formula, space group, case, method, remark, result
K0.5Na0.5NbO3/PbTiO3 on SrSnO3(001), -, -, an ML model of a dielectric-dependent hybrid + spin-orbit coupling, this method failed a lab check, hole barrier from the first layer into the second -0.88 eV
Co1 Gd1 O6 Te1, "P-31c, #163", (0001) surface plane, ML-r2SCAN+U, -, surface energy 1.50 J/m2
Al1 N7 Na3 Pa1 U2, "C2/m, #12", -, ML-HSE06, -, electronic permittivity 5.78
O21 Si8 Sn2 Te1, "P21, #4", -, ML-r2SCAN, -, electronic permittivity 2.77
Be1 Se2 Zn1, "R3m, #160", "Be vacancy, in the growth environment that most promotes this defect", ML-r2SCAN+rVV10 with HSE06 band edges, further charges may be stable, formation energy with Fermi level in mid gap 0.10 eV
Co2 Fe2 In1 Sb12 Y7, "Pm, #6", -, ML-r2SCAN, -, predicted band gap 0.00 eV
In2 O7 Pt2, "Fd-3m, #227", -, ML-HSE06, -, formation energy -1.12 eV/atom
La3 O6 Sc1, "Ia-3, #206", -, ML-rev-vdW-DF2, -, formation energy -3.47 eV/atom